compound; space group; theory; enthalpy of formation [eV atom⁻¹]
NiCu2O2; #221; ML-r2SCAN; -0.55